| Compound | Space group | Functional | Lowest unscreened intraband plasma energy over electric-field directions [eV] |
|---|---|---|---|
| SrMgPt₂Au | I-4m2 | ML-r2SCAN | 4.61 |
| ZnFePd | P4/nmm | ML-r2SCAN | 5.07 |